Output of a DFT surrogate.

Ca₆TcO₈ (Fm-3m, No. 225) / ML-DFT (r2SCAN) / electronic permittivity: 3.75
La₂Au₄B (P2₁/m, No. 11), (11-2) face / ML-DFT (PBEsol) / surface energy: 0.92 J/m²
Co4Fe3IrP4 (Pm), (100) surface / ML-RPBE / adsorption energy of H by RPBE: -0.43 eV
BP₃O₆N₂ (C2, No. 5) / ML-DFT (r2SCAN) / static permittivity: 5.38